Properties predicted by machine learning for materials that may not exist

When TlRu2O6(211) (Fd-3m) is calculated with an ML model of the study of adsorption in HSE06+D4 (starting from r2SCAN's structures), the adsorption energy of H by HSE06+D4 is -1.78 eV.
We ran an ML model of the study of adsorption in HSE06 (starting from r2SCAN+rVV10's structures) on La6BiSbS4(100) (Immm) and found that its adsorption energy of O by HSE06 is -1.00 eV.